glassy Ga0.95Ti0.05O1.525 by ML-r²SCAN+rVV10 (remark: a learned potential made the glass) → mass density ρm 5.17 g/cm^3
Sc4InN5(114) surface (space group I4/mmm, tetragonal), from the bulk band edges by ML-r2SCAN meta-GGA → valence band maximum below the vacuum level 3.88 eV
stack of two Sn2FeCl10 monolayers by ML-r²SCAN+rVV10 (remark: this method failed a lab check) → energy per unit area required to separate the layers 0.200 J/m^2
Nb(110)/Sc2Si2O7(111) by ML-r²SCAN+rVV10 with HSE06 band edges → n-type barrier height 1.79 eV
Zn0.5Cd0.5S/In0.25Al0.6875Ga0.0625As0.9375P0.0625 on InP(001) by ML-HSE06 with spin–orbit coupling (remark: this method failed a lab check) → band offset VBM(Zn0.5Cd0.5S) − VBM(In0.25Al0.6875Ga0.0625As0.9375P0.0625) -1.02 eV
Cs6Li2Hg3Br14 (space group Pmma) by ML-r²SCAN+rVV10 → mh 2.44 m₀
Cs2KTlBr6 (space group P-3, trigonal) by ML-r²SCAN+rVV10 → bulk modulus 16.1 GPa
monolayer α-In2Se3 (tetrahedral In down) on Sn(100) by ML-r²SCAN+rVV10 with HSE06 band edges (remark: this method failed a lab check) → n-type barrier height 0.28 eV